Approximate values from a learned model for possibly hypothetical materials.

At the ML-HSE06 level, CuLaV₆Se₆S₂ (P1) shows an estimated energy gap of 1.40 eV.

At the ML-HSE06 level, ordered Si₀.₅Sn₀.₅F₃ (R-3) shows an estimated energy gap of 6.11 eV.

At the ML-HSE06 level, yttrium silver vanadium telluride (YAgVTe₃) (P2₁/m) shows an estimated energy gap of 1.10 eV.

According to ML-HSE06, O₁₀H₂₄GaN₃ (P-1) has an estimated energy gap of 6.08 eV.

At the ML-HSE06 level, Cs4Mg2AlF11 (P-1) shows an estimated energy gap of 8.96 eV.

At the ML-HSE06 level, BaY₃O(PO₄)₃ (P2₁/m) shows an estimated energy gap of 6.93 eV.

At the ML-HSE06 level, Sr₆Ce₄Ir₅Au₅N₅ (P4/mmm) shows an estimated energy gap of 0.00 eV.

According to ML-evGW0, ordered CaTe₀.₂S₀.₈ (I4/mmm) has an estimated energy gap of 3.56 eV.

According to ML-G0W0 with spin-orbit coupling, CaAg2GeTe4 (I-42m) has an estimated energy gap of 1.16 eV.

According to ML-HSE06, tin niobium sulfide (SnNbS₂) (P6₃/mmc) has an estimated energy gap of 0.00 eV.

At the ML-HSE06 level, Ti6SnO13 (P-1) shows an estimated energy gap of 2.34 eV.

According to ML-HSE06, C8H17NO2 (P21) has an estimated energy gap of 6.86 eV.

At the ML-HSEsol level, gallium chromium oxide (GaCrO₃) (R-3) shows an estimated energy gap of 4.91 eV.

According to ML-HSE06, lanthanum plutonium oxide (La₃PuO₇) (Cmcm) has an estimated energy gap of 2.93 eV.

According to ML-HSE06, PbPdTeO₆ (P-31c) has an estimated energy gap of 2.57 eV.

According to ML-HSE06, rubidium barium vanadium oxide (Rb₂BaV₂O₇) (R-3m) has an estimated energy gap of 5.19 eV.

At the ML-HSE06 level, Rb2CaP4O12 (I-4) shows an estimated energy gap of 7.54 eV.

At the ML-HSE06 level, Na₂Ca₄La₃SbH₁₆ (P2₁) shows an estimated energy gap of 2.11 eV.

At the ML-HSE06 level, PdRu11O48 (C2) shows an estimated energy gap of 2.38 eV.

According to ML-HSE06, ordered Na₀.₇₅Li₀.₂₅N₃ (P422) has an estimated energy gap of 5.20 eV.

At the ML-HSE06 level, RbMg4AsP2 (P4/mmm) shows an estimated energy gap of 1.91 eV.

At the ML-HSE06 level, Co2Si5 (P-3m1) shows an estimated energy gap of 0.00 eV.

At the ML-HSE06 level, KAs3O8 (P-3) shows an estimated energy gap of 4.52 eV.

At the ML-HSE06 level, LuAuO2 (R-3m) shows an estimated energy gap of 3.37 eV.